Sr₅MnP₄ (Cm)
functional: ML-r²SCAN
cohesive energy: 3.72 eV/atom

Nb₂Pd₉Bi (Fmmm)
functional: ML-r²SCAN
cohesive energy: 4.65 eV/atom

Ta₅C₃N₃ (Cmcm)
functional: ML-r²SCAN
cohesive energy: 7.83 eV/atom

Ni₃GeSi₅ (Imm2)
functional: ML-r²SCAN
cohesive energy: 4.88 eV/atom

Ba₁₇Zr₇In₇Ru₂O₁₆ (P4/mmm)
functional: ML-r²SCAN
cohesive energy: 5.21 eV/atom

Zn2InPSe2 (Imm2)
functional: ML-r2SCAN+rVV10
cohesive energy: 3.13 eV/atom

Ir₃Mg₂Ga₂ (I4/mmm)
functional: ML-r²SCAN
cohesive energy: 4.79 eV/atom

Au₃AgAl₃Si₂ (R3̄m)
functional: ML-r²SCAN
cohesive energy: 3.90 eV/atom

La₃ScZn₆Cu₄RhAu (Pmmm)
functional: ML-r²SCAN
cohesive energy: 3.46 eV/atom

Mg₃WN₄ (Pbca)
functional: ML-r²SCAN
cohesive energy: 5.03 eV/atom

TiFe₁₂Ge₃ (Im3̄m)
functional: ML-r²SCAN
cohesive energy: 4.57 eV/atom

La6H9Si15O4 (P-1)
functional: ML-r2SCAN+rVV10
cohesive energy: 4.85 eV/atom

Ce₂Y₂Zn₄Sb₃AsO₄ (P4mm)
functional: ML-r²SCAN
cohesive energy: 4.69 eV/atom

LaPu₂Hg (P4/mmm)
functional: ML-r²SCAN
cohesive energy: 3.02 eV/atom

NbTi2AuN (P4/mmm)
functional: ML-r²SCAN
cohesive energy: 5.76 eV/atom

RhAs2Sb (P2/m)
functional: ML-r²SCAN
cohesive energy: 3.80 eV/atom

Zn8PdIn2 (P3221)
functional: ML-r²SCAN
cohesive energy: 1.93 eV/atom

Zr₆Ta₁₂FeGe₅ (P4̄)
functional: ML-r²SCAN
cohesive energy: 6.77 eV/atom

K₃Np₂PuSe₆ (C2/m)
functional: ML-r2SCAN+rVV10
cohesive energy: 4.52 eV/atom

Zr2Co3Ga4 (P21/c)
functional: ML-r²SCAN
cohesive energy: 4.54 eV/atom

V₅Ir₄Au (I4̄m2)
functional: ML-r²SCAN
cohesive energy: 6.01 eV/atom

Ba2MgAsP (Cmc21)
functional: ML-r2SCAN+rVV10
cohesive energy: 3.83 eV/atom

IrPtZnAl (P4mm)
functional: ML-r²SCAN
cohesive energy: 5.23 eV/atom

Ti₂Al₃N₄ (P6₃/mmc)
functional: ML-r²SCAN
cohesive energy: 5.80 eV/atom

In₅Fe₄Co₂PtRh₄ (P6̄)
functional: ML-r²SCAN
cohesive energy: 4.36 eV/atom

PtAlSi (P4/nmm)
functional: ML-r²SCAN
cohesive energy: 5.41 eV/atom

Eu₄OBr₃ (C2/m)
functional: ML-r²SCAN
cohesive energy: 4.19 eV/atom

ScBi2O4Br (P4/mmm)
functional: ML-r²SCAN
cohesive energy: 4.73 eV/atom

MgAg₄Ga₃ (C2/m)
functional: ML-r²SCAN
cohesive energy: 2.71 eV/atom

Ir₃Cu₅ (P6₃/mmc)
functional: ML-r²SCAN
cohesive energy: 5.02 eV/atom

Ta₉TiSiN₄ (C2)
functional: ML-r²SCAN
cohesive energy: 7.57 eV/atom

Ta₃Ir₃Co₂ (Pmmm)
functional: ML-r²SCAN
cohesive energy: 7.27 eV/atom